Calculated results with some random noise added

Task: estimate the approximate HSE06 result for F on O's site next to F on O's site in alpha-SnO (space group P4/nmm).
Answer: binding energy (positive = bound) for neutral pair from neutral constituents 0.26 eV

Q: What does approximate HSE06 give for Mg on C's site next to O on C's site in C (space group Fd-3m)?
A: The binding energy (positive = bound) for Mg_{C}⁻² + O_{C}⁰ ⇌ (Mg_{C}–O_{C})⁻² is 4.85 eV.